Estimated by a model fitted to DFT

- tetragonal Ta₅Si₃(101) deposited on hexagonal K₃As(10-10): ML-predicted r2SCAN+rVV10 (remark: this method failed a lab check: work of separation) ideal work of separation 1.27 J/m²
- hexagonal Sr₃GaN₃(0001) deposited on trigonal AgScSe₂(0001): ML-predicted r2SCAN+rVV10 ideal work of separation 1.44 J/m²